A fitted model's guesses for real and hypothetical materials:

Q: What does ML-optB86b-vdW give for (NH4)3Pb3SbTe4F4 (P3m1)?
A: The predicted electronic band gap is 0.9 eV.

Q: What does ML-r²SCAN give for Zr3Pb2Se5O5 (P1) (300 K)?
A: The lattice thermal conductivity κ_l in the absence of isotopic disorder is 2.0 W/(m K).